Estimates for ideal, clean interfaces

Pm-3m SrHg(100) on Fm-3m TbAs(100) by estimated r²SCAN+rVV10 → work of separation per unit area 1.54 J m-2
Im-3m Nb(110) on I4/mmm Ca4P2O(101) by estimated r²SCAN+rVV10 (remark: this method failed a lab check: work of separation) → work of separation per unit area 1.83 J m-2
hcp Lu(10-11) on tetragonal TaAs(103) by estimated r²SCAN+rVV10 → work of separation per unit area 3.08 J m-2
Fm-3m Ir2P(100) on Cmcm HfTe5(010) by estimated r²SCAN+rVV10 → work of separation per unit area 1.42 J m-2
hexagonal Zr(10-11) on orthorhombic BaAu2P4(011) by estimated r²SCAN+rVV10 (remark: this method failed a lab check: work of separation) → work of separation per unit area 2.93 J m-2
F-43m NiMnSb(110) on Fm-3m VH2(110) by estimated r²SCAN+rVV10 → work of separation per unit area 2.63 J m-2
rock-salt LaBi(100) on CsCl-type NdZn(110) by estimated r²SCAN+rVV10 → work of separation per unit area 1.36 J m-2
tetragonal SrNb4O6(001) on bcc Cs(100) by estimated r²SCAN+rVV10 → work of separation per unit area 1.15 J m-2
Cd(0001) on a rutile-structured MgF2(110) substrate by estimated r²SCAN+rVV10 (remark: this method failed a lab check: a work of adhesion's change between two substrates) → interface separation energy 0.35 J m-2
hexagonal LaCu2(10-11) on bcc Mo(110) by estimated r²SCAN+rVV10 → work of separation per unit area 3.11 J m-2
L12 VIr3(110) on cubic RuGe(110) by estimated r²SCAN+rVV10 (remark: this method failed a lab check: work of separation) → work of separation per unit area 4.37 J m-2
hexagonal Tc(0001) on L10 MnPt(001) by estimated r²SCAN+rVV10 → work of separation per unit area 4.52 J m-2
cubic TiRu(100) on cubic CoSi(100) by estimated r²SCAN+rVV10 → work of separation per unit area 4.57 J m-2
cubic Nb3Sn(100) on rhombohedral InF3(10-14) by estimated r²SCAN+rVV10 (remark: this method failed a lab check: work of separation) → work of separation per unit area 2.56 J m-2
orthorhombic BaTiO3(100) on cubic MgAl2O4(100) by estimated r²SCAN+rVV10 → work of separation per unit area 2.22 J m-2
P4/nmm ThOS(001) on P63/mmc CuScO2(11-20) by estimated r²SCAN+rVV10 → work of separation per unit area 0.74 J m-2
orthorhombic W2C(101) on fcc Au(111) by estimated r²SCAN+rVV10 → work of separation per unit area 3.47 J m-2
Fm-3m CsF(100) on I-42d AgAlSe2(101) by estimated r²SCAN+rVV10 → work of separation per unit area 0.32 J m-2
tetragonal TiAl(110) on mullite-type Bi2Al4O9(001) by estimated r²SCAN+rVV10 (remark: this method failed a lab check: work of separation) → work of separation per unit area 1.32 J m-2
cubic Ir(110) on cubic HfRu(100) by estimated r²SCAN+rVV10 → work of separation per unit area 6.15 J m-2
I4/mmm Ba2ZrO4(001) on Pnma MoO3(100) by estimated r²SCAN+rVV10 → work of separation per unit area 0.45 J m-2
bcc Cr(110) on cubic PbS(111) by estimated r²SCAN+rVV10 (remark: this method failed a lab check: work of separation) → work of separation per unit area 1.42 J m-2
cubic YSe(100) on cubic LaPt2(100) by estimated r²SCAN+rVV10 → work of separation per unit area 2.01 J m-2
orthorhombic LiB3O5(100) on orthorhombic YAlO3(100) by estimated r²SCAN+rVV10 → work of separation per unit area 1.66 J m-2